{"formula": "amorphous Te35Ge26Se20Si19", "xc": "an ML model of a learned potential", "density (d) [g/cc]": 4.41}
{"formula": "amorphous Ni80B11Ta9", "xc": "ML-r2SCAN", "remark": "a learned potential made the glass", "mass per unit volume [g/cc]": 10.03}
{"formula": "R-3m RbSmO2(0001) on P4/nmm SrHBr(001)", "xc": "ML-r2SCAN+rVV10 with HSE06 band edges", "remark": "4f levels left out", "valence band lineup (RbSmO2 measured from SrHBr) [eV]": 3.90}
{"formula": "W3Ga2Li2TeO16", "sg": "P2, #3", "case": "migration of the Ga vacancy, ion charge: -1, path: the easiest", "xc": "ML-HSE06 on a learned potential's paths", "barrier height for migration [eV]": 2.08}